## cubic MgAu(110) on top of hexagonal Nb(0001)
ML-r2SCAN+rVV10 results
remark: this method failed a lab check
work of separation: 2.83 J/m²

## a-Al25.3B10.9La7.4O38.3N18
ML-r²SCAN results
remark: a learned potential made the glass
static dielectric constant: 11.4

## SrLa11 (space group P6/mmm)
ML-r²SCAN results
predicted band gap: 0.00 eV

## triclinic Re2WTe4 (space group P-1), at 300 K
ML-r²SCAN results
isotopically pure lattice thermal conductivity: 6.6 W/(m K)

## orthorhombic CuY2LiO2 (space group Pnnm)
ML-optB88-vdW results
predicted band gap: 0.00 eV

## monoclinic BeCd3S4 (space group Pm)
ML-r2SCAN, quasi-harmonic to first order results
mean linear thermal expansion at 300 K by r2SCAN: 6.2 10⁻⁶/K

## tetragonal Hf3Ge(110) on top of cubic CaO(100)
ML-r2SCAN+rVV10 results
remark: this method failed a lab check
work of separation: 1.48 J/m²

## monoclinic Y6CTe3Se2 (space group C2/m), C_Se + Se_C antisite pair, charge: 0
ML-r²SCAN results
energy to exchange two nearby atoms: 1.54 eV

## Pd2Au2MoTe5 (space group P4/mmm)
ML-r2SCAN+rVV10 results
bulk modulus: 62 GPa

## Al (space group Fm-3m), dilute Fe solute
ML-r²SCAN results
heat of solution from its element: -0.44 eV

## a-YH (atomic ratio Y:H = 61:39, density 2.564 g/cm³)
ML-r2SCAN+rVV10 results
remark: a learned potential made the glass
formation energy: -0.32 eV/atom

## a-Y23.6Mg18.3Sc1.7O56.3
ML-r²SCAN results
remark: a learned potential made the glass
predicted gap with tail states: 3.77 eV

## solid solution of strontium in nickel at a temperature of 600 K
ML-r²SCAN results
free energy of segregation to grain boundaries: -2.19 eV

## interface of GeSn (Sn fraction 0.125) with Si0.15625Ge0.71875Sn0.125 grown on Si0.8125Ge0.1875(001)
ML-HSE06 with spin–orbit coupling results
remark: this method failed a lab check
electron barrier from the first layer into the second: -0.05 eV

## orthorhombic CuPt6Mn5 (space group Immm), (110) facet
ML-r²SCAN results
work function: 4.44 eV

## trigonal Ta7LaO19 (space group P-3), neutral vacancy on the tantalum sublattice, Ta-rich
ML-r²SCAN results
formation energy: 15.31 eV

## a-Ce0.6Ti0.4O2 on top of GaAs
ML-r2SCAN with hybrid band edges results
remark: a learned potential made the glass; this method failed a lab check
electron barrier: 0.77 eV

## tetragonal NbCs2Cl6 (space group I4/mmm)
ML-r²SCAN results
predicted band gap: 0.36 eV

## a-Ti23.3Si10O66.7
an ML model of a learned potential results
density: 3.49 g/cm³

## Sb4TeS3I3O16F9 (space group P-1)
ML-r2SCAN+rVV10 results
hole mass: 4.6 m_e

## orthorhombic VBaAgO4 (space group Pnma), neutral vacancy on the silver sublattice, Ag-rich
ML-r²SCAN results
formation energy: 1.08 eV

## cubic GaAs3 (space group Im-3)
ML-r²SCAN results
predicted band gap: 0.00 eV

## monoclinic Ni8SiAs2 (space group C2/m), (100) facet
an ML model of the study of adsorption in HSE06 (starting from r2SCAN's structures) results
adsorption energy of NH3 by HSE06: -0.93 eV

## MgVO(SeO3)2 (space group P21/c)
ML-r2SCAN+U results
remark: without LO-TO splitting
highest zone-center phonon: 986 cm-1

## triclinic SbSSe3 (space group P-1)
ML-vdW-DF-cx results
predicted band gap: 0.15 eV

## bilayer YSe2
ML-r2SCAN+rVV10 results
remark: this method failed a lab check
work of separation: 0.349 J/m²

## orthorhombic BaGeO3(001) with a spinel MgIn2S4(100) overlayer
ML-r2SCAN+rVV10 with HSE06 band edges results
valence offset (film less substrate): 0.97 eV

## cubic Au3Ir4Sn2Zn2Mn2 (space group F-43m), (110) facet
ML-RPBE results
adsorption energy of H by RPBE: -0.41 eV

## Li6BeO4 (space group P42/nmc)
ML-r2SCAN, quasi-harmonic to first order results
mean linear thermal expansion at 300 K by r2SCAN: 16.8 10⁻⁶/K

## La2Sn2Ge2IrRu3 (space group P-4m2)
ML-r²SCAN results
bulk modulus: 126 GPa

## amorphous Ge35In26S39
ML-r²SCAN results
remark: a learned potential made the glass
static dielectric constant: 25.4

## W4Tc (space group I4/mmm)
ML-r²SCAN results
bulk modulus: 320 GPa